Machine-learning estimates, not calculations

2H-MoS₂ (space group P6₃/mmc, No. 194), pair made of a substitutional fluorine impurity at the sulfur site and manganese in an interstitial position by estimated DFT-HSE06 (remark: shallow levels aren't counted) -> transition level above valence band (+2/+1) 0.34 eV